compound & symmetry & functional & m$_e$* [mₑ] \\
\hline
triclinic C$_{18}$H$_{12}$N$_6$ & P-1, #2 & ML-r²SCAN+rVV10 & 3.6 \\
monoclinic K$_2$Pd$_2$V$_2$OS$_7$ & P2$_1$, #4 & ML-r²SCAN+U & 4.3 \\
monoclinic Zn$_2$NiFe$_3$O$_8$ & C2/m, #12 & ML-r²SCAN+U & 1.73 \\
monoclinic TaSb$_3$P$_4$O$_{16}$ & P2$_1$/c, #14 & ML-r²SCAN & 4.6 \\
triclinic C$_{24}$H$_{24}$Cl$_2$CuN$_8$O$_{10}$ & P-1, #2 & ML-r²SCAN+rVV10 & 20.9 \\
rhombohedral ZnRh$_2$SnO$_6$ & R3, #146 & ML-r²SCAN+rVV10 & 1.10 \\
orthorhombic Tl$_2$MoO$_2$F$_4$ & Ama2, #40 & ML-r²SCAN & 5.8 \\
orthorhombic CaAl$_2$Mn$_2$O$_7$(OH)$_2$·H$_2$O & Pna2$_1$, #33 & ML-r²SCAN & 5.0 \\
orthorhombic CsRb$_3$Al$_2$H$_{10}$ & Pmm2, #25 & ML-r²SCAN & 0.62 \\
rhombohedral Cs$_2$NpO$_4$ & R-3, #148 & ML-r²SCAN & 3.5 \\
tetragonal YBi$_2$O$_4$F & P4/mmm, #123 & ML-r²SCAN & 0.30 \\
MgV6CuMo4O24 & Pnma & ML-r²SCAN+U & 6.5 \\
CaPdTe & P1 & ML-r²SCAN+rVV10 & 0.54 \\
BaTeS3 & Pnma & ML-HSE06 + spin-orbit coupling & 0.93 \\
monoclinic K$_3$Ag$_3$TeSeO & Cc, #9 & ML-r²SCAN+rVV10 & 0.33 \\
monoclinic Tl$_2$PtO$_3$ & P2$_1$, #4 & ML-r²SCAN & 0.93 \\